RbNbWSi$_4$O$_8$ (No. 25), temperature: 300 | ML-r2SCAN meta-GGA | isotope-pure κ$_{ph}$ at T = 300 K, averaged over directions (BTE, r2SCAN): 6 W m⁻¹ K⁻¹
Na$_2$In$_2$TeS$_6$ (No. 12), at 300 K | ML-r2SCAN+rVV10 | monoisotopic lattice thermal conductivity: 1.8 W m⁻¹ K⁻¹
Ga$_2$AlO$_4$ (No. 12), at 300 K | ML-r2SCAN meta-GGA | monoisotopic lattice thermal conductivity: 21 W m⁻¹ K⁻¹
ordered NaTaTe$_{0.8}$S$_{1.2}$ (No. 216), temperature: 300 | ML-r2SCAN+rVV10 | isotope-pure κ$_{ph}$ at T = 300 K, averaged over directions (BTE, r2SCAN): 1.4 W m⁻¹ K⁻¹
InSnCN (P3m1), temperature: 300 | ML-r2SCAN meta-GGA | isotope-pure κ$_{ph}$ at T = 300 K, averaged over directions (BTE, r2SCAN): 98 W m⁻¹ K⁻¹
Y$_6$Mg$_5$NbMo$_2$N$_{15}$ (No. 1) | ML-r2SCAN meta-GGA | isotope-pure κ$_{ph}$ at T = 300 K, averaged over directions (BTE, r2SCAN): 5 W m⁻¹ K⁻¹
Hf2Pb3GeO12 (Pc) | ML-r2SCAN meta-GGA | isotope-pure κ$_{ph}$ at T = 300 K, averaged over directions (BTE, r2SCAN): 2.9 W m⁻¹ K⁻¹
Ba$_4$GeAs$_4$ (No. 218) | ML-r2SCAN+rVV10 | isotope-pure κ$_{ph}$ at T = 300 K, averaged over directions (BTE, r2SCAN): 1.4 W m⁻¹ K⁻¹
LuNiO2 (I41/amd), at 300 K | ML-r2SCAN meta-GGA | monoisotopic lattice thermal conductivity: 9 W m⁻¹ K⁻¹
Cs4Li2La2Te3At12Ir (Fm-3m), temperature: 300 | ML-r2SCAN+rVV10 | isotope-pure κ$_{ph}$ at T = 300 K, averaged over directions (BTE, r2SCAN): 0.30 W m⁻¹ K⁻¹
KGdTe$_4$ (No. 125), at 300 K | ML-r2SCAN+rVV10 | monoisotopic lattice thermal conductivity: 1.5 W m⁻¹ K⁻¹
NaCl-type NaH | ML-r2SCAN meta-GGA | isotope-pure κ$_{ph}$ at T = 300 K, averaged over directions (BTE, r2SCAN): 15 W m⁻¹ K⁻¹
YBi$_2$TaO$_7$ (No. 74) | ML-r2SCAN meta-GGA | isotope-pure κ$_{ph}$ at T = 300 K, averaged over directions (BTE, r2SCAN): 1.5 W m⁻¹ K⁻¹
K2Ce2CoO6 (C2/m), at 300 K | ML-r2SCAN+U | monoisotopic lattice thermal conductivity: 2.8 W m⁻¹ K⁻¹
NaSrFeF$_6$ (No. 19), at 300 K | ML-r2SCAN+U | monoisotopic lattice thermal conductivity: 1.0 W m⁻¹ K⁻¹
ZnSiTeO$_6$ (No. 163) | ML-r2SCAN meta-GGA | isotope-pure κ$_{ph}$ at T = 300 K, averaged over directions (BTE, r2SCAN): 9 W m⁻¹ K⁻¹
CoIn$_2$Te$_4$ (No. 8), temperature: 300 | ML-r2SCAN+rVV10 | isotope-pure κ$_{ph}$ at T = 300 K, averaged over directions (BTE, r2SCAN): 2.8 W m⁻¹ K⁻¹
WTeSe (P-3m1) | ML-r2SCAN+D4 | isotope-pure κ$_{ph}$ at T = 300 K, averaged over directions (BTE, r2SCAN): 26 W m⁻¹ K⁻¹
MnZnS$_2$ (No. 115), at 300 K | ML-r2SCAN+rVV10 | monoisotopic lattice thermal conductivity: 23 W m⁻¹ K⁻¹
KCaMoF$_6$ (No. 163), at 300 K | ML-r2SCAN+U | monoisotopic lattice thermal conductivity: 1.6 W m⁻¹ K⁻¹
LiBaSb (No. 129), at 300 K | ML-r2SCAN+rVV10 | monoisotopic lattice thermal conductivity: 3.2 W m⁻¹ K⁻¹
RaCoOsO$_6$ (No. 149), at 300 K | ML-r2SCAN meta-GGA | monoisotopic lattice thermal conductivity: 5 W m⁻¹ K⁻¹
K$_4$Ca$_2$MgSi$_2$N$_6$ (No. 12) | ML-r2SCAN meta-GGA | isotope-pure κ$_{ph}$ at T = 300 K, averaged over directions (BTE, r2SCAN): 5 W m⁻¹ K⁻¹
BeHfN$_2$ (No. 122), at 300 K | ML-r2SCAN meta-GGA | monoisotopic lattice thermal conductivity: 16 W m⁻¹ K⁻¹
Ti$_2$Fe$_3$Sb$_2$ (No. 160) | ML-r2SCAN meta-GGA | isotope-pure κ$_{ph}$ at T = 300 K, averaged over directions (BTE, r2SCAN): 14 W m⁻¹ K⁻¹
Cd6SiSe2S6 (Cc) | ML-r2SCAN+rVV10 | isotope-pure κ$_{ph}$ at T = 300 K, averaged over directions (BTE, r2SCAN): 1.8 W m⁻¹ K⁻¹
Ba$_6$SiGe$_2$Pb$_3$O$_{15}$ (No. 4), at 300 K | ML-r2SCAN meta-GGA | monoisotopic lattice thermal conductivity: 0.7 W m⁻¹ K⁻¹
Zn$_2$Ta$_2$VO$_8$ (No. 15), at 300 K | ML-r2SCAN+U | monoisotopic lattice thermal conductivity: 4 W m⁻¹ K⁻¹
Ag2GaBSe2S2 (C2) | ML-r2SCAN meta-GGA | isotope-pure κ$_{ph}$ at T = 300 K, averaged over directions (BTE, r2SCAN): 0.6 W m⁻¹ K⁻¹
SrLa2In2O7 (P21), at 300 K | ML-r2SCAN meta-GGA | monoisotopic lattice thermal conductivity: 2.0 W m⁻¹ K⁻¹
LiNbWO$_6$ (No. 1), at 300 K | ML-r2SCAN+rVV10 | monoisotopic lattice thermal conductivity: 4 W m⁻¹ K⁻¹
Ba$_3$BeAl$_2$O$_{10}$ (No. 167), at 300 K | ML-r2SCAN+rVV10 | monoisotopic lattice thermal conductivity: 2.6 W m⁻¹ K⁻¹